Estimated by a model fitted to DFT

Compound  Theory  Work of separation W<sub>sep</sub> [J/m^2]
trigonal aluminum phosphate (0001) on trigonal gallium arsenate (0001)  ML-r2SCAN+rVV10  2.27
orthorhombic Pd<sub>7</sub>Se<sub>4</sub>(110) on rhombohedral diyttrium carbide (0001)  ML-r2SCAN+rVV10  3.31